Na2Ca5Si4S8 in #164, Ca(i) by ML-r²SCAN+rVV10 with HSE06 band edges (remark: further charges may be stable) → transition level above valence band (+1/0) 1.64 eV
Zn2BeO3 in #44, In(Zn) by ML-HSE06 (remark: further charges may be stable) → transition level above valence band (+1/0) 3.52 eV
Ga4SbAsP2 in #2, H(i) by ML-HSE06 (remark: further charges may be stable) → transition level above valence band (+1/0) 0.67 eV
ordered K0.5Li1.5Te in #12, P(Te) by ML-r²SCAN+rVV10 with HSE06 band edges (remark: further charges may be stable) → transition level above valence band (+1/0) 0.46 eV